ML-r2SCAN+rVV10 with HSE06 band edges gives Cd(0001)/rutile-structured SiO<sub>2</sub>(110) a Schottky barrier to the conduction band of 2.51 eV.
ML-r2SCAN+rVV10 with HSE06 band edges predicts that In(101)/SrMoO<sub>4</sub>(001) has a Schottky barrier to the conduction band of 0.75 eV.
ML-r2SCAN+rVV10 with HSE06 band edges gives Re(0001) on BeO(10−10) (wurtzite structure) a Schottky barrier to the conduction band of 5.35 eV.
ML-r2SCAN+rVV10 with HSE06 band edges predicts that RuAl(110)/AlF<sub>3</sub>(01−12) has a Schottky barrier to the conduction band of 2.10 eV.
ML-r2SCAN+rVV10 with HSE06 band edges predicts that Mo(110)/corundum-structured In<sub>2</sub>O<sub>3</sub>(11−20) has a Schottky barrier to the conduction band of -0.74 eV.
ML-r2SCAN+rVV10 with HSE06 band edges predicts that CuZn(110) on SiO2(0001) (quartz structure) has a Schottky barrier to the conduction band of 2.69 eV.
ML-r2SCAN+rVV10 with HSE06 band edges predicts that Nb(110)/YTaO<sub>4</sub>(010) has a Schottky barrier to the conduction band of 1.16 eV.
ML-r2SCAN+rVV10 with HSE06 band edges gives Cu(001)/PbO(001) a Schottky barrier to the conduction band of 0.65 eV.
ML-r2SCAN+rVV10 with HSE06 band edges predicts that Al(001) on Ti-ended CaTiO3(010) (orthorhombic perovskite structure) has a Schottky barrier to the conduction band of 0.19 eV.
ML-r2SCAN+rVV10 with HSE06 band edges gives CuZn(110) on Si2N2O(010) (sinoite structure) a Schottky barrier to the conduction band of 4.20 eV.
ML-r2SCAN+rVV10 with HSE06 band edges gives Nb(110)/SnO(001) a Schottky barrier to the conduction band of -0.16 eV.
ML-r2SCAN+rVV10 with HSE06 band edges gives Pd(001)/HfSiO<sub>4</sub>(100) a Schottky barrier to the conduction band of 3.23 eV.
ML-r2SCAN+rVV10 with HSE06 band edges predicts that Mo(110)/SnO<sub>2</sub>(100) has a Schottky barrier to the conduction band of -0.50 eV.
ML-r2SCAN+rVV10 with HSE06 band edges gives In(101)/Ta<sub>3</sub>N<sub>5</sub>(011) a Schottky barrier to the conduction band of -0.02 eV.
ML-r2SCAN+rVV10 with HSE06 band edges predicts that Mo(110)/CaCO<sub>3</sub>(10−14) has a Schottky barrier to the conduction band of 3.02 eV.
ML-r2SCAN+rVV10 with HSE06 band edges predicts that RuAl(110) on PbO(001) (litharge structure) has a Schottky barrier to the conduction band of 0.66 eV.
ML-r2SCAN+rVV10 with HSE06 band edges gives K(110)/baddeleyite-structured HfO<sub>2</sub>(−111) a Schottky barrier to the conduction band of 0.71 eV.
ML-r2SCAN+rVV10 with HSE06 band edges predicts that TiAl(101)/polar orthorhombic hafnia-structured HfO<sub>2</sub>(210) has a Schottky barrier to the conduction band of 1.85 eV.
ML-r2SCAN+rVV10 with HSE06 band edges gives Ir(001)/B<sub>2</sub>O<sub>3</sub>(01−11) a Schottky barrier to the conduction band of 4.08 eV.
ML-r2SCAN+rVV10 with HSE06 band edges gives Pb(111) on B2O3(01−11) (trigonal boria structure) a Schottky barrier to the conduction band of 2.64 eV.
ML-r2SCAN+rVV10 with HSE06 band edges gives Au(001)/TiO2-ended SrTiO<sub>3</sub>(001) a Schottky barrier to the conduction band of 0.68 eV.
ML-r2SCAN+rVV10 with HSE06 band edges gives Mo(110)/TiO2-ended SrTiO<sub>3</sub>(001) a Schottky barrier to the conduction band of 0.12 eV.
ML-r2SCAN+rVV10 with HSE06 band edges gives Ir(111)/LaPO<sub>4</sub>(010) a Schottky barrier to the conduction band of 4.26 eV.
ML-r2SCAN+rVV10 with HSE06 band edges gives Ni(001) on Y2SiO5(001) (X2 oxyorthosilicate structure) a Schottky barrier to the conduction band of 3.26 eV.